Estimates, from a fitted model

# ML-estimated polycrystalline Young's modulus [GPa]; ML-estimated modulus of rigidity [gigapascals]
Yb$_{0.7}$Si$_{2}$Sc$_{1.3}$O$_{7}$ | 200, 72
Fe$_{0.84}$Mn$_{0.16}$Pt | 230, 87
Ga$_{0.8}$Fe$_{0.352}$Co$_{6.32}$W$_{0.528}$ [Pm-3m, no. 221] | 220, 80
Ti$_{0.8}$Lu$_{0.2}$C$_{0.33}$Li$_{0.58}$ | 120, 46.6
Pt0.9Rh0.1 | 180, 70
Na4(SeO4)Te | 49, 19.2
Y$_{0.05}$Zr$_{0.95}$O$_{1.971}$ | 220, 86
Yb2O2Si2N | 170, 66